Machine-learning estimates, not calculations

Compound & Space group & Case & Method & Remark & (0/2+) thermodynamic transition level above the valence band edge [eV] \\
\hline
InGaZnO4 & P2/m & Sc on Ga's site next to Te on O's site, an ordered alloy & ML-HSE06 & shallow levels aren't counted & 1.25 \\